Surrogate-model predictions

* ferroelectric orthorhombic HfO2, empty Hf lattice site immediately neighbouring Cu occupying one Hf site: ML-HSE06 neutral complex dissociation energy 1.36 eV